Surrogate-model predictions

ML-HSE06 predicts that the O vacancy immediately neighbouring Fe substituting for Al in α-Al2O3 has a binding energy evaluated at mid-gap of 1.69 eV.
ML-predicted HSE06 gives a complex of a single Cu interstitial and a single Te atom replacing Si at nearest-neighbour separation in silicon a binding energy of the neutral pair of 0.61 eV.
ML-estimated HSE06 predicts that the Mn_Zn-V_Zn complex in B4 ZnO has a pair binding energy (Mn_Zn(0) + v_Zn(-1) → Mn_Zn–v_Zn(-1)) of 1.03 eV.
ML-HSE06 gives the W-on-Ga substitution in the first coordination shell of a single Ga vacancy in wurtzite GaN a binding energy (positive if they attract) (W_Ga(+2) + v_Ga(-2) → W_Ga–v_Ga(0)) of 3.56 eV.
surrogate HSE06 gives a pair made of Cu in an interstitial position and vanadium in an interstitial position in monoclinic hafnium(IV) oxide a pairing energy (positive means attraction) for Cu_i^-1 + vanadium_i^0 ⇌ (Cu_i-vanadium_i)^-1 of 0.79 eV.
surrogate HSE06 gives a complex of substitutional Si on the C site and one La atom in place of a host C atom at nearest-neighbour separation in 4H-SiC a binding energy (positive if they attract) (La_C(+3) + Si_C(+1) → La_C–Si_C(+4)) of 0.6 eV.
surrogate HSE06 predicts that the 1NN complex of the Nb-on-Ga substitution with Fe on the Ga sublattice in monoclinic Ga2O3 has a binding energy (attraction positive) for Fe_Ga(0) + Nb_Ga(+2) → Fe_Ga–Nb_Ga(+2) of 0.1 eV.
ML-HSE06 predicts that substitutional Be on the Zn sublattice next to Cd on the Zn site in crystalline InGaZnO4, with Ga and Zn ordered in rows has a binding energy of the complex formed via Be_Zn(0) + Cd_Zn(0) → Be_Zn–Cd_Zn(0) of 0.13 eV.
estimated HSE06 predicts that Li on In's site next to Zn on Ga's site in CuAu-I ordered InGaAs2 (space group P-4m2) (an ordered alloy) has a binding energy of the pair in charge state -3 of -0.61 eV.
ML-predicted HSE06 predicts that Ge on Hf's site next to N on O's site in HfSiO4 (space group I41/amd) has a neutral-state association energy of 0.64 eV.
estimated HSE06 predicts that a N vacancy next to a Co atom at an interstitial site in wurtzite AlN has a binding energy (positive if they attract) (v_N(-1) + Co_i(0) → v_N–Co_i(-1)) of 2.94 eV.
ML-predicted HSE06 predicts that the Sb_Ge substitutional defect and an extra Cu atom between lattice sites side by side in germanium has an association energy for Sb_Ge(+1) + Cu_i(+1) + 2 e⁻ → Sb_Ge–Cu_i(0) of -0.11 eV.
estimated HSE06 gives one S atom in place of a host O atom in the first coordination shell of substitutional Zr on the Sn site in rutile SnO2 a defect-pair binding energy for S_O(+4) + Zr_Sn(0) → S_O–Zr_Sn(+4) of 0.59 eV.
surrogate HSE06 predicts that a complex of Ti occupying one Zr site and the N interstitial at nearest-neighbour separation in monoclinic ZrO2 (space group P21/c) has an association energy for Ti_Zr(0) + N_i(+1) → Ti_Zr–N_i(+1) of 0.51 eV.
ML-predicted HSE06 predicts that a Ge atom occupying an In site beside Al in place of one In atom in zinc-blende InP has a binding energy with pair and constituents neutral of -0.06 eV.
ML-predicted HSE06 predicts that the nearest-neighbour configuration of one Ca atom in place of a host Ga atom and the Be-on-Ga substitution in zinc-blende GaSb has a fixed-charge binding energy (q = -1) of 0.07 eV.